Values estimated by a neural network for possibly hypothetical materials (not calculations)

We ran ML-r2SCAN meta-GGA on orthorhombic Zr₄PdC₂ (Cmcm, orthorhombic) and found that its electrical resistivity at 300 K is 50 micro-ohm cm.
When substitutional I on the Se site in orthorhombic Ag₂PSe₃ (silver hexaselenohypodiphosphate) (P2₁2₁2₁, orthorhombic) is calculated with ML-r²SCAN with HSE06 band edges (remark: further charges may be stable), the (1−/0) defect level above the top of the valence band is 1.0 eV.
We ran ML-r2SCAN meta-GGA on monoclinic PdTi₇O₁₆ (P2₁/m, monoclinic) and found that its estimated band gap Eg is 1.5 eV.
When a stack with a mixed oxide of lanthanum (50%) and tin (50%) between amorphous SiO₂ and amorphous HfO₂ is calculated with ML-r2SCAN meta-GGA (remark: a learned potential made the glass; this method failed a lab check; the HfO2 is largely crystalline), the Vth change is -0.37 V.
When a (110)-oriented surface of tetragonal LaMn₂GeSi (I4mm, tetragonal) is calculated with ML-r2SCAN meta-GGA, the surface energy σ is 1.4 J m-2.
We ran ML-DFT (PBEsol) on orthorhombic Tb₆Al₉Fe₅Cu (Imm2, orthorhombic) and found that its electrical resistivity at 300 K is 115 micro-ohm cm.
When substitutional Cl on the Sb site in rhombohedral ScSbSe₃ (R3m, rhombohedral) (under the most favorable growth conditions for the defect) is calculated with ML-r²SCAN+rVV10 with HSE06 band edges (remark: further charges may be stable), the defect formation enthalpy with the Fermi energy at midgap is 0.1 eV.
We ran ML-r2SCAN meta-GGA on amorphous As18Ga17Se50P15 (remark: a learned potential made the glass) and found that its zero-frequency dielectric constant is 12.
We ran ML-r²SCAN+U on Cr4O3(NbO4)2 (P-1) (remark: without LO-TO splitting) and found that its highest-frequency Γ mode without LO–TO splitting is 854 cm⁻¹.
We ran ML-r²SCAN+rVV10 on monoclinic AuGa₅S₈ (C2, monoclinic) and found that its bulk modulus is 53 GPa.
We ran ML-r2SCAN meta-GGA on monoclinic Sr₅CaIr₄O₁₈ (Pc, monoclinic) and found that its effective hole mass is 16 m0.
When Ga₃₁Sb₅Te₅₅Se₉ glass (at.%) is calculated with ML-r²SCAN+D3 (remark: a learned potential made the glass), the formation energy per atom (ΔEf) is -0.2 eV per atom.
We ran ML-r2SCAN meta-GGA on hexagonal Sr₂MgAlGeN₇ (P6₃22, hexagonal) (temperature: 300) and found that its Tr(κL)/3 of the isotopically pure material at 300 K (BTE, r2SCAN functional) is 7 W m-1 K-1.
When Mn3Pd on amorphous HfO2 is calculated with ML-r2SCAN meta-GGA (remark: a learned potential made the glass), the work of adhesion Wad for rigid separation is 1.8 J m-2.
We ran ML-r2SCAN meta-GGA on a (30-1)-oriented surface of monoclinic MgInLaO₄ (P2/m, monoclinic) and found that its E_vac − E_VBM is 5.6 eV.
We ran ML-r²SCAN+D3 on amorphous Ge47Si10S27Se16 (remark: a learned potential made the glass) and found that its formation energy per atom (ΔEf) is -0.1 eV per atom.
We ran ML-r2SCAN meta-GGA on the Pd–N antisite pair in rhombohedral PdN₂O₂ (R-3m, rhombohedral) (charge: 0) and found that its energy required to interchange two atoms on nearby lattice sites is 3.0 eV.
We ran ML-r²SCAN+rVV10 on PbF₂ (111) (Fm-3m) deposited on NaBiO₃ (0001) (R-3) (remark: this method failed a lab check) and found that its interface separation energy is 0.4 J m-2.
We ran ML-r2SCAN meta-GGA on tetragonal MgAgSF (P4/nmm, tetragonal) and found that its average linear thermal expansivity at T = 300 K is 23 ×10⁻⁶ K⁻¹.
When hexagonal NdAgAu (P-6m2, hexagonal) is calculated with ML-r²SCAN+rVV10, the bulk modulus is 83 GPa.
When monoclinic CsRb₄CaTlBr₈ (C2, monoclinic) is calculated with ML-r²SCAN+rVV10, the electron effective mass m* is 1.1 m0.
When hexagonal La₃Rh₂CuFe₃ (P-62m, hexagonal) is calculated with ML-r2SCAN meta-GGA, the enthalpy of formation is -0.2 eV per atom.
When (La₂O₃)₀.₃₇(Y₂O₃)₀.₃₄(Al₂O₃)₀.₂₉ glass is calculated with ML-r²SCAN+rVV10 (remark: a learned potential made the glass), the dens. is 5.1 g cm⁻³.
When HfSb/HfO₂, interfacial oxygen 2 nm⁻² is calculated with ML-r2SCAN meta-GGA (remark: a learned potential made the glass), the work of adhesion Wad for rigid separation is 2.8 J m-2.